Machine-learning estimates, not calculations

With ML-predicted r²SCAN+rVV10, we obtain for the Ca (111)–rock salt-type ZrN (110) interface (remark: this method has passed no lab check, and failed one on pairs that react) a separation work of 2.45 J/m^2.

Calculations on the L12 ThRh3 (100)/orthorhombic NiSi (111) interface with ML-predicted r²SCAN+rVV10 yield an ideal work of separation (W_sep) of 5.25 J/m^2.

Calculations on the cubic CoSi (100)/pyrite-type PdSb2 (100) interface with ML-predicted r²SCAN+rVV10 yield an ideal work of separation (W_sep) of 1.99 J/m^2.

With ML-predicted r²SCAN+rVV10, we obtain for P4/mbm Hf3Si2(110) on I-42d CuBSe2(110) (remark: this method failed a lab check: work of separation) an ideal work of separation (W_sep) of 3.09 J/m^2.

With ML-predicted r²SCAN+rVV10, we obtain for the orthorhombic TiSi (001)/3C-Ag (100) interface an ideal work of separation (W_sep) of 2.02 J/m^2.

With ML-predicted r²SCAN+rVV10, we obtain for P6/mmm MgB2(10-11) on Pm-3m LaZn(111) an ideal work of separation (W_sep) of 2.45 J/m^2.

With ML-predicted r²SCAN+rVV10, we obtain for the hexagonal Co (10-10)/tetragonal La2O2Te (102) interface (remark: this method failed a lab check: work of separation) an ideal work of separation (W_sep) of 1.28 J/m^2.

Calculations on the tetragonal Hf2Si (101)/hexagonal InGaO3 (0001) interface with ML-predicted r²SCAN+rVV10 (remark: this method failed a lab check: work of separation) yield an ideal work of separation (W_sep) of 2.85 J/m^2.

Calculations on the hexagonal NdGa2 (10-11)/face-centered cubic Al (100) interface with ML-predicted r²SCAN+rVV10 yield an ideal work of separation (W_sep) of 2 J/m^2.

With ML-predicted r²SCAN+rVV10, we obtain for the hexagonal Pm (0001)/rhombohedral Zr3O (0001) interface an ideal work of separation (W_sep) of 2.83 J/m^2.

With ML-predicted r²SCAN+rVV10, we obtain for the MgCu2-type YNi2 (111)/CaF2-type NiSi2 (111) interface an ideal work of separation (W_sep) of 3.84 J/m^2.

Calculations on the tetragonal InGaSb2 (001) [zincblende (100)]/trigonal Te (10-10) interface with ML-predicted r²SCAN+rVV10 yield an ideal work of separation (W_sep) of 0.42 J/m^2.

With ML-predicted r²SCAN+rVV10, we obtain for the cubic TiIr3 (100)/orthorhombic Ru2Si (001) interface an ideal work of separation (W_sep) of 4.86 J/m^2.

Calculations on the orthorhombic SnS (100)/hexagonal AcCl3 (10-10) interface with ML-predicted r²SCAN+rVV10 yield an ideal work of separation (W_sep) of 0.21 J/m^2.

Calculations on Im-3m Li(110) on Pnma Pt2Ge3(100) with ML-predicted r²SCAN+rVV10 yield an ideal work of separation (W_sep) of 2.4 J/m^2.

Calculations on F-43m BP(110) on P213 OsSi(100) with ML-predicted r²SCAN+rVV10 yield an ideal work of separation (W_sep) of 2.89 J/m^2.